Estimates for ideal, clean interfaces

| Formula | Theory | Remark | Ideal work of separation [J/m^2] |
|---|---|---|---|
| fcc Cu(110) grown on 3C-Ag(111) | ML-predicted r2SCAN+rVV10 | - | 2.68 |
| hexagonal PtSn(10-11) grown on C11b TaNi2(112) | ML-predicted r2SCAN+rVV10 | - | 3.79 |
| tetragonal MoSi2(110) grown on orthorhombic Cr3C2(001) | ML-predicted r2SCAN+rVV10 | - | 4.4 |
| P4/mmm BaNb4O6(001) on F-43m InAs(110) | ML-predicted r2SCAN+rVV10 | this method failed a lab check: work of separation | 0.67 |
| orthorhombic RuP2(101) grown on cubic CdSe(110) | ML-predicted r2SCAN+rVV10 | - | 0.98 |
| cubic Mo3Ga(111) grown on hexagonal Ru(0001) | ML-predicted r2SCAN+rVV10 | - | 5.18 |
| rhombohedral RbHoSe2(10-14) grown on cubic Li2Te(111) | ML-predicted r2SCAN+rVV10 | - | 0.51 |
| Pnma LaRhO3(100) on Fd-3m La2Hf2O7(110) | ML-predicted r2SCAN+rVV10 | - | 1.42 |